# A fitted model's guesses for possibly hypothetical materials (not calculations)

ML-r2SCAN+rVV10 run on Nb(100)/WS2 monolayer finished: unrelaxed work of separation = 2.01 J/m²
ML-r2SCAN+rVV10 run on As(0001)/BiOI monolayer finished: unrelaxed work of separation = 0.23 J/m²
ML-r2SCAN+rVV10 run on Bi(0001)/TiS3 monolayer finished: unrelaxed work of separation = 0.35 J/m²
ML-r2SCAN+rVV10 run on monolayer ZrSe2 on Rh(100) finished: unrelaxed work of separation = 1.70 J/m²
ML-r2SCAN+rVV10 run on Ti3C2Cl2/MoS2 monolayer finished: unrelaxed work of separation = 0.29 J/m²
ML-r2SCAN+rVV10 run on NiTe2/PtSe2 monolayer finished: unrelaxed work of separation = 0.32 J/m²
ML-r2SCAN+rVV10 run on CuZn(110)/ZrSe2 monolayer finished: unrelaxed work of separation = 0.69 J/m²
ML-r2SCAN+rVV10 run on monolayer GaTe on Ru(0001) finished: unrelaxed work of separation = 1.37 J/m²